Calculated results with some random noise added

Within approximate HSE06, the Ga_Zr-Sc_Zr complex in monoclinic ZrO2 is found to have a binding energy with the Fermi level at the conduction band's bottom of -0.27 eV.

Within approximate HSE06, the P_Te-V_Te pair in zinc-blende CdTe in F-43m is found to have an energy lowering upon pairing, P_Te(-1) + v_Te(+2) → P_Te–v_Te(+1) of 0.73 eV.

Within approximate HSE06, Li substituting for Ga beside Be on the Ga site in wurtzite GaN is found to have a stabilization energy of the pair in Be_Ga(-1) + Li_Ga(-2) → Be_Ga–Li_Ga(-3) of -1.09 eV.

Within approximate HSE06, a nearest-neighbor pair of a vacancy on the O site and Sr at a Hf site in HfO2 in Pca21 is found to have an energy gain upon Sr_Hf(-2) + v_O(0) → Sr_Hf–v_O(-2) of 0.23 eV.

Within approximate HSE06, W on Hf's site next to a vacancy of O in HfZrO4 in Pc (an ordered alloy) is found to have an energy lowering upon pairing, W_Hf(-2) + v_O(0) → W_Hf–v_O(-2) of 1.4 eV.

Within approximate HSE06, a complex of a H_i interstitial and an extra, interstitial oxygen atom in InGaZnO4 in P2/m (an ordered alloy) is found to have a pair binding energy for a Fermi level at the conduction band's bottom of 2.14 eV.

Within approximate HSE06, a complex of Be on the C site and N on the C site in C in Fd-3m is found to have a charge-conserving binding energy for Be_C(-1) + N_C(+1) → Be_C–N_C(0) of 3.39 eV.

The Mg_B-S_N pair in cubic BN was studied in approximate HSE06, where its neutral complex dissociation energy equals 5.27 eV.

The N_Si-F_i pair in silicon was studied in approximate HSE06, where its binding energy (positive if they attract) (between neutral defects) equals 2.63 eV.

Within approximate HSE06, Be replacing a Ga atom paired with Li in place of one Ga atom in monoclinic Ga2O3 is found to have a stabilization energy of the pair in Be_Ga(-1) + Li_Ga(-1) → Be_Ga–Li_Ga(-2) of 0.05 eV.

A complex of Al substituting for Zn and Na substituting for Zn in zincite (ZnO) was studied in approximate HSE06 (remark: a level of Na_Zn may be missing), where its pair binding energy for a Fermi level at the conduction band's bottom equals 0.58 eV.

Within approximate HSE06, the Ga_Si-Cu_i complex in alpha-quartz SiO2 in P3221 is found to have an energy gain upon Ga_Si(-1) + Cu_i(+1) → Ga_Si–Cu_i(0) of 1.69 eV.

Within approximate HSE06, the 1NN complex of the N monovacancy with a vacancy left by a missing Al atom in wurtzite AlN in P63mc (remark: v_Al can rearrange into a lower defect) is found to have a binding energy (positive if they attract) (v_Al(+1) + v_N(+2) → v_Al–v_N(+3)) of 1.82 eV.

Within approximate HSE06, Y on Al's site next to a vacancy of O in alpha-Al2O3 in R-3c is found to have a pair binding energy (Y_Al(0) + v_O(+2) → Y_Al–v_O(+2)) of 1.1 eV.